Surrogate-model predictions

[ML-estimated r²SCAN+rVV10] Pnma BaI2(001) on P4mm BaTiO3(210): work of separation = 0.99 J/m²
[ML-estimated r²SCAN+rVV10] Fm-3m Cu(110) on I4/mcm Mo5Si3(110): work of separation = 4.08 J/m²
[ML-estimated r²SCAN+rVV10] CuInTe2 (110) with a CaMoO4 (101) overlayer: work of separation = 0.39 J/m²
[ML-estimated r²SCAN+rVV10] VFeSb (110) with a Sr2Nb2O7 (010) overlayer: work of separation = 1.22 J/m²
[ML-estimated r²SCAN+rVV10] WSi2 (001) with a Pt (110) overlayer: work of separation = 5.02 J/m²
[ML-estimated r²SCAN+rVV10] PtTe2 (0001) with a Nb3B2 (111) overlayer: work of separation = 2.14 J/m²
[ML-estimated r²SCAN+rVV10] RbO (001) with a ZnAl2O4 (110) overlayer: work of separation = 0.59 J/m²
[ML-estimated r²SCAN+rVV10] SiO2 (100) [P41212] with a cubic GeTe (100) overlayer: work of separation = 1.49 J/m²
[ML-estimated r²SCAN+rVV10] Au (100) with a Cs (100) overlayer: work of separation = 1.32 J/m²
[ML-estimated r²SCAN+rVV10] Mo3Te4 (01-12) with a TmAu (110) overlayer: work of separation = 1.65 J/m²
[ML-estimated r²SCAN+rVV10] Al3Sc (111)/LaScO3 (100) interface (remark: this method failed a lab check: a work of adhesion's change between two substrates): work of separation = 1.32 J/m²
[ML-estimated r²SCAN+rVV10] RbDyS2 (0001) with a MoC (10-10) overlayer (remark: this method failed a lab check: work of separation): work of separation = 0.4 J/m²
[ML-estimated r²SCAN+rVV10] Ca (001)/RuSi (110) interface (remark: this method has passed no lab check, and failed one on pairs that react): work of separation = 2.07 J/m²
[ML-estimated r²SCAN+rVV10] ZrS3 (001) with a PtS (110) overlayer: work of separation = 0.47 J/m²
[ML-estimated r²SCAN+rVV10] P6/mmm SrPd5(10-10) on Pm-3m RuAl(110): work of separation = 3.75 J/m²
[ML-estimated r²SCAN+rVV10] I4/mcm Ir3Si(101) on Pm-3m TaIr3(100): work of separation = 5.99 J/m²
[ML-estimated r²SCAN+rVV10] Fm-3m NiSi2(110) on Pnma Ni2Ge(100): work of separation = 2.45 J/m²
[ML-estimated r²SCAN+rVV10] NdTe (100) with a LaCu2 (10-11) overlayer: work of separation = 1.31 J/m²
[ML-estimated r²SCAN+rVV10] Al (001)/YB6 (111) interface (remark: this method has passed no lab check, and failed one on pairs that react): work of separation = 1.63 J/m²
[ML-estimated r²SCAN+rVV10] SrTiO3 (100) with a TaBO4 (110) overlayer: work of separation = 1.43 J/m²
[ML-estimated r²SCAN+rVV10] Ru2Si (001) with a PtSn (10-11) overlayer: work of separation = 3.12 J/m²
[ML-estimated r²SCAN+rVV10] Co2MnSn (111) with a TiRu (110) overlayer: work of separation = 4.49 J/m²
[ML-estimated r²SCAN+rVV10] Pbcn FeAl3Si2(110) on Fm-3m Ni(111): work of separation = 4.11 J/m²
[ML-estimated r²SCAN+rVV10] P21/m TaSe3(001) on Fm-3m HfO2(110) (remark: this method failed a lab check: work of separation): work of separation = 0.54 J/m²